Machine-learning estimates, not calculations

Within estimated r2SCAN+rVV10, cubic nickel monoaluminide (110) on monoclinic lithium orthotantalate (001) (remark: this method failed a lab check: work of separation) is found to have a separation work of 1.03 J m⁻². bcc niobium(110) on hexagonal technetium(101̄0) was studied in estimated r2SCAN+rVV10, where its separation work equals 5.19 J m⁻². Within estimated r2SCAN+rVV10, Pb(001) on HfSi2(101) (C49 structure) (remark: this method has passed no lab check, and failed one on pairs that react) is found to have an ideal work of separation (W_sep) of 1.22 J m⁻². P42/mnm MoO2(100) on P212121 BaGeO3(001) was studied in estimated r2SCAN+rVV10 (remark: this method failed a lab check: work of separation), where its separation work equals 0.5 J m⁻². Within estimated r2SCAN+rVV10, the yttrium(0001)/Hf-ended strontium hafnate (010) interface (remark: this method failed a lab check: a work of adhesion's change between two substrates) is found to have an ideal work of separation (W_sep) of 1.96 J m⁻². fcc gold(110) on tetragonal Zr₃Te(101) was studied in estimated r2SCAN+rVV10, where its separation work equals 3.12 J m⁻². orthorhombic vanadium monoboride (010) on silica(100) [P4₁2₁2] was studied in estimated r2SCAN+rVV10 (remark: this method failed a lab check: work of separation), where its separation work equals 3.11 J m⁻². Within estimated r2SCAN+rVV10, tetragonal dihafnium silicide (211) on B2 TbMg(100) is found to have a separation work of 2.64 J m⁻². palmierite-type strontium orthovanadate (0001) on orthorhombic lanthanum gallate (110) was studied in estimated r2SCAN+rVV10, where its separation work equals 1.36 J m⁻². α-W(110) on hexagonal magnesium(0001) was studied in estimated r2SCAN+rVV10, where its separation work equals 2.77 J m⁻². Pnma Ir3Si4(100) on Pbam Y4C5(100) was studied in estimated r2SCAN+rVV10, where its separation work equals 2.47 J m⁻². Within estimated r2SCAN+rVV10, hexagonal Pm(0001) on hexagonal dysprosium(0001) is found to have a separation work of 2.25 J m⁻².